ML estimates for materials that may not exist:

With ML-r²SCAN+rVV10, quasi-harmonic to first order, we obtain for ScBC [Cmcm, orthorhombic] a mean linear thermal expansion at 300 K by r2SCAN of 6 10⁻⁶/K.
Calculations on As43Pb15Te25Ti17 glass with ML-r²SCAN+rVV10 (remark: a learned potential made the glass) yield a Young's modulus of 32 GPa.
Calculations on the lanthanum silver tin oxide La4AgSnO [P3m1, trigonal] with ML-r²SCAN yield a shear modulus of 21 GPa.
With ML-r²SCAN with HSE06 band edges, we obtain for a germanium atom occupying a silicon lattice site in MgCa4Si2N6 [Fddd, orthorhombic] (in the growth that favours it most) (remark: further charges may be stable) a formation energy with Fermi level in mid gap of 0.4 eV.
With an ML model of a learned potential, we obtain for amorphous As89Sc11 oxide a density of 3.5 g/cm³.
Calculations on a V3Pd/H-terminated diamond(100) Schottky contact with ML-r²SCAN yield an interface energy of 2.5 J/m².
Calculations on CuLa3CSe7 [P63, hexagonal] with ML-HSE06 yield a predicted band gap of 2.1 eV.
Calculations on 1L ZrSe2 in contact with TaSe2 with ML-r²SCAN+rVV10 yield a unrelaxed work of separation of 0.3 J/m².
With an ML model of the study of a defect (r²SCAN, against HSE06's band edges), we obtain for a carbon interstitial in barium lanthanum copper telluride BaLaCuTe3 [Cmcm, orthorhombic] (remark: further charges may be stable) a defect's formation energy in mid-gap, under the growth that favours it of 4.2 eV.
With ML-r²SCAN+rVV10 with HSE06 band edges, we obtain for Im-3m W(100) on P21/c NdSe2(100) (remark: this method failed a lab check; 4f levels left out) an electron barrier of -0.2 eV.
Calculations on the InAlP (In content 68.75%)/In0.125Ga0.875P0.875Sb0.125 heterojunction grown on GaP(110) with ML-HSE06 + spin-orbit coupling (remark: this method failed a lab check) yield an electron barrier from the first layer into the second of 0.3 eV.
Calculations on AgCrV2O7 [P21/c] with ML-r²SCAN+U yield a mean electron mass of 5 m_e.
Calculations on Sc2Co2O3S2 [Imm2, orthorhombic] with ML-r²SCAN yield a predicted band gap of 0.9 eV.
Calculations on a neutral nitrogen monovacancy in magnesium titanium nitride MgTiN [P2/m, monoclinic] (N-rich) with ML-r²SCAN yield a defect formation energy of 4.1 eV.
With ML-r²SCAN, we obtain for the (1 0 0) surface of lanthanum telluride La3Te4 [I-43m, cubic] an adsorption energy of CO by r2SCAN of -1.8 eV.
Calculations on amorphous Si88In12 oxide with ML-r²SCAN+rVV10 (remark: a learned potential made the glass) yield a density of 2.7 g/cm³.